| compound | symmetry | system | theory | result |
|---|---|---|---|---|
| SrYRu | P2₁/c, monoclinic | - | ML-r2SCAN meta-GGA | reflectivity for light of wavelength 450 nm 49.1 % |
| MnRh3Al4 | P4/mmm | - | ML-r2SCAN meta-GGA | ε_2^inter(3 eV) 11.8 |
| CaNi4AsSe2 | P4/mmm | - | ML-r2SCAN meta-GGA | ε_2^inter(0.75 eV) 29.5 |
| Ca₄V₂O₉ | P-43m, cubic | - | ML-r2SCAN+U | largest atom-resolved magnetic moment 0.82 μ_B |
| NaAcSSe | P1, triclinic | neutral Se vacancy (V_{Se}) | ML-r2SCAN+rVV10 | M_tot(with vacancy) − M_tot(pristine) 0.006 μ_B |
| La₄Co₁₈NiOs | Imm2, orthorhombic | - | ML-r2SCAN meta-GGA | largest atom-resolved magnetic moment 2.01 μ_B |
| LaAl₂Rh₂Pt₇ | R-3m, rhombohedral | - | ML-r2SCAN meta-GGA | ΔE_f with SOC -0.74 eV atom⁻¹ |
| MnPtPo4 | P1 | - | ML-r2SCAN+rVV10 | electrical resistivity times electron mean free path (ρ·λ) for transport along the best axis 32.5 ×10⁻¹⁶ Ω m² |
| Mg₂MoO₄(SO₃) | P2₁, monoclinic | - | ML-r2SCAN meta-GGA | F_vib including zero-point energy at 1000 K -182 meV/atom |
| Al₃Co₁₀B₄Pt | P-3m1, trigonal | - | ML-r2SCAN meta-GGA | atomization energy per atom 5.16 eV atom⁻¹ |
| P-6m2 TaN(11-20)/R-3m Sb₂Te₃(0001) stack | - | - | ML-r2SCAN+rVV10 | interfacial dipole 0.31 eV |
| Zr₁₂Ga₈Co₃Ni₂ | Pc, monoclinic | - | ML-r2SCAN meta-GGA | unscreened Drude plasma frequency ħω_p 1.66 eV |
| Ba2La4Si3Ti2WO18 | P-3 | - | ML-HSE06 hybrid DFT | predicted direct band gap 1.45 eV |
| Sr₃Ni₂Ga₃ | C2/m, monoclinic | - | ML-r2SCAN meta-GGA | absorption cross section per unit volume of a small sphere in water from 700 to 1350 nm 6.54 μm²/μm³ |
| CoCdSe₄ | P2₁/c, monoclinic | - | ML-r2SCAN meta-GGA | net magnetization 0.079 T |
| Fr₃Ce(PO₄)₂ | P-3m1, trigonal | - | ML-r2SCAN+U shifted to the HSE06 gap | Δn(λ → ∞) 0.0094 |